Values estimated by a neural network

With ML-r2SCAN+U, we obtain for Co(SeO4)F (P-1) (at 300 K) an anharmonic phonon linewidth as a percentage of phonon frequency (weighted by heat capacity) of 2.6.